Estimates, from a fitted model

Columns: ML-estimated incompressibility [GPa]; ML-estimated fusion temperature [kelvin]; ML-estimated hardness [gigapascals]; ML-estimated atomic volume [Å³]
Al4GeO4 | 108 1675 10.0 14.2
PH2 | 6.3 230 1.20 13.6
Ba0.43Ca0.57CuS2 | 55 1258 2.18 21
Na9Ga3Sb2Se8S6 | 25.4 877 1.25 25
TaH2 | 185 1309 6.8 7.8
NbBi2 | 79 1163 1.92 25
Co23Rh6 | 191 1657 1.88 11.8
CaFe2B (P6222) | 103 1492 7.0 14.6
CaZnHgAsF2 | 56 1093 2.78 18.1
Gd2O | 80 2025 3.87 21
Cd0.4Fe1.6SiO4 | 139 1545 6.7 11.2
Ta3Sb7 | 110 1636 4.79 23
Ta2RuGeSn2 (I-42d) | 162 1660 6.1 18.1
ErAl5Rh | 105 1754 5.6 17.7
BaV2S6 | 33.3 1298 2.37 23
Mn3Cu0.6Co0.4N0.88 | 129 1412 7.4 11.8
Co2C3 (C2/m) | 253 1536 18.2 8.4
Y0.0471Fe0.8958O | 159 1605 6.0 10.4
CrSI | 18.7 1150 2.21 25
Ti0.5Ge0.5O2 | 215 1575 11.1 10.1
DyVS4 | 60 1463 3.01 22
EuPd2.95Pt0.05B0.48 | 131 1512 3.78 16.4
Pd2W3N | 346 1966 10.9 13.3
BaAlClF4 | 45.4 1007 2.19 15.8